Machine-learning estimates (not first-principles results):

Pu₂S₃O in Pa-3, no. 205, plutonium vacancy / ML-r2SCAN with HSE06 band edges (remark: further charges may be stable) / (-1/0) thermodynamic transition level above the valence band edge: 0.43 eV